compound & method & remark & hole barrier from the first layer into the second [eV] \\
\hline
CaHfO3/SrSnO3 on CaHfO3(001) & an ML model of a dielectric-dependent hybrid + SOC & this method failed a lab check & 0.36 \\
β-(In$_{x}$Ga$_{1-x}$)$_{2}$O$_{3}$ (x = 0.125)/β-(In$_{x}$Ga$_{1-x}$)$_{2}$O$_{3}$ (x = 0.25) heterojunction grown on β-Al$_{1.25}$Ga$_{0.75}$O$_{3}$(001) & an ML model of a dielectric-dependent hybrid + SOC & this method failed a lab check & -0.14 \\
Y$_{x}$Bi$_{1-x}$LuO$_{3}$ (x = 0.5)/SrHfO$_{3}$ heterojunction grown on LaInO$_{3}$(001) & an ML model of a dielectric-dependent hybrid + SOC & this method failed a lab check & 1.38 \\
Sr$_{0.5}$Ca$_{0.5}$Hf$_{0.5}$Sn$_{0.5}$O$_{3}$/LaGa$_{x}$Sc$_{1-x}$O$_{3}$ (x = 0.25) heterojunction grown on Ca$_{0.5}$Pb$_{0.5}$Zr$_{0.5}$Hf$_{0.5}$O$_{3}$(001) & an ML model of a dielectric-dependent hybrid + SOC & this method failed a lab check & -0.71 \\